Estimates for ideal, clean interfaces

[ML-estimated r2SCAN+rVV10] TiAl (101) coating on HfSi (210) (remark: this method has passed no lab check, and failed one on pairs that react): work of separation = 3.04 J/m²
[ML-estimated r2SCAN+rVV10] tetragonal HfO2 (101) with a pyrochlore Bi2Ru2O7 (111) overlayer (remark: this method failed a lab check: work of separation): work of separation = 2.28 J/m²
[ML-estimated r2SCAN+rVV10] tetragonal MnF2 (101) with a CrB-type TaB (111) overlayer (remark: this method failed a lab check: work of separation): work of separation = 1.77 J/m²
[ML-estimated r2SCAN+rVV10] δ-NbN (100) with a L12 VRh3 (110) overlayer: work of separation = 3 J/m²
[ML-estimated r2SCAN+rVV10] Pm-3m YMg(100) on Cmcm ZrSi(111): work of separation = 2.17 J/m²
[ML-estimated r2SCAN+rVV10] P63/mmc Ti(10-11) on Pm-3m YbHg(110): work of separation = 2.6 J/m²
[ML-estimated r2SCAN+rVV10] tetragonal CuMnAs (100) with a tetragonal Hf5Te4 (110) overlayer: work of separation = 1.34 J/m²
[ML-estimated r2SCAN+rVV10] tetragonal AlInAs2 (100) [zincblende (110)] with a rhombohedral Bi4Se3 (0001) overlayer (remark: this method failed a lab check: work of separation): work of separation = 0.33 J/m²
[ML-estimated r2SCAN+rVV10] tetragonal WSi2 (110) with a CsCl-type HoHg (111) overlayer: work of separation = 2.86 J/m²
[ML-estimated r2SCAN+rVV10] Cmcm ZrGe2(001) on Fd-3m La2Sn2O7(100) (remark: this method failed a lab check: work of separation): work of separation = 2.22 J/m²
[ML-estimated r2SCAN+rVV10] α-BiNbO4 (010) with a tetragonal Nb3Si2 (111) overlayer (remark: this method failed a lab check: work of separation): work of separation = 1.91 J/m²
[ML-estimated r2SCAN+rVV10] orthorhombic CaCl2 (110) with a cubic LaNi2 (110) overlayer (remark: this method failed a lab check: work of separation): work of separation = 0.64 J/m²
[ML-estimated r2SCAN+rVV10] tetragonal Ca3BN3 (110) with a fcc Rh (110) overlayer (remark: this method failed a lab check: work of separation): work of separation = 2.08 J/m²
[ML-estimated r2SCAN+rVV10] hexagonal NbN (10-10) with a bcc W (100) overlayer: work of separation = 4.04 J/m²
[ML-estimated r2SCAN+rVV10] tetragonal KAlF4 (001) with a cubic PdCu3 (110) overlayer (remark: this method failed a lab check: work of separation): work of separation = 0.32 J/m²
[ML-estimated r2SCAN+rVV10] trigonal Sm2O2S (0001) with an orthorhombic ThSe2 (001) overlayer: work of separation = 0.98 J/m²
[ML-estimated r2SCAN+rVV10] orthorhombic Bi2TeO6 (010) with a rhombohedral NaTmS2 (10-14) overlayer: work of separation = 1.23 J/m²
[ML-estimated r2SCAN+rVV10] cubic InP (110) with a cubic LaH2 (111) overlayer (remark: this method failed a lab check: work of separation): work of separation = 1.45 J/m²
[ML-estimated r2SCAN+rVV10] Mg (0001) coating on ZnAl2O4 (001) (remark: this method failed a lab check: a work of adhesion's change between two substrates): work of separation = 1.01 J/m²
[ML-estimated r2SCAN+rVV10] tetragonal BPO4 (100) with a tetragonal Hf2Ge (101) overlayer (remark: this method failed a lab check: work of separation): work of separation = 0.75 J/m²
[ML-estimated r2SCAN+rVV10] Pm-3m HfRu(110) on R-3c Ga2O3(10-11) (remark: this method failed a lab check: work of separation): work of separation = 3.27 J/m²
[ML-estimated r2SCAN+rVV10] rhombohedral RbLaSe2 (10-14) with a cubic TiC (100) overlayer (remark: this method failed a lab check: work of separation): work of separation = 0.59 J/m²
[ML-estimated r2SCAN+rVV10] orthorhombic LaYO3 (100) with a trigonal Te (10-10) overlayer: work of separation = 0.67 J/m²
[ML-estimated r2SCAN+rVV10] Fm-3m KBr(110) on Fm-3m CaF2(110): work of separation = 0.46 J/m²